ML estimates (not simulated directly):

ML-r²SCAN+rVV10 with HSE06 band edges run on R-3 MgTiO3(01-12) on P-4m2 AlInP2(112) [zincblende (110)] finished: ΔEv (MgTiO3 relative to AlInP2) = -3.1 eV
ML-r²SCAN+rVV10 with HSE06 band edges run on Pnnm OsAs2(010) on F-43m InP(111)B finished: ΔEv (OsAs2 relative to InP) = -0.1 eV
ML-r²SCAN+rVV10 with HSE06 band edges run on Sr2PdO3(001) on top of CuGaS2(101), coincidence cell 2 finished: ΔEv (Sr2PdO3 relative to CuGaS2) = 0.2 eV
ML-r²SCAN+rVV10 with HSE06 band edges run on SrTiO3(110) on top of NdAlO3(10-14) (remark: 4f levels left out) finished: ΔEv (SrTiO3 relative to NdAlO3) = 0.1 eV
ML-r²SCAN+rVV10 with HSE06 band edges run on BiFeO3(11-20) on top of Sr2SnS4(100) finished: ΔEv (BiFeO3 relative to Sr2SnS4) = -0.3 eV
ML-r²SCAN+rVV10 with HSE06 band edges run on La2Hf2O7(110) on top of Rb2PtS2(001) finished: ΔEv (La2Hf2O7 relative to Rb2PtS2) = -2.8 eV
ML-r²SCAN+rVV10 with HSE06 band edges run on C2/c Bi2Se3O10(100) on F-43m CdS(110) finished: ΔEv (Bi2Se3O10 relative to CdS) = -1.8 eV
ML-r²SCAN+rVV10 with HSE06 band edges run on tetragonal PbTiO3(100) on top of Rh2O3(100) finished: ΔEv (PbTiO3 relative to Rh2O3) = -0.4 eV
ML-r²SCAN+rVV10 with HSE06 band edges run on RuSb2(010) on top of PbTe(110) finished: ΔEv (RuSb2 relative to PbTe) = -0.2 eV
ML-r²SCAN+rVV10 with HSE06 band edges run on As2Te3(100) on top of CuGaSe2(101) finished: ΔEv (As2Te3 relative to CuGaSe2) = 0.1 eV
ML-r²SCAN+rVV10 with HSE06 band edges run on TaON(111) on top of Ca3NF3(100) (Pm-3m), coincidence cell 2 finished: ΔEv (TaON relative to Ca3NF3) = -1.6 eV
ML-r²SCAN+rVV10 with HSE06 band edges run on K2PtCl4(111) on top of ZrOS(110) finished: ΔEv (K2PtCl4 relative to ZrOS) = -0.4 eV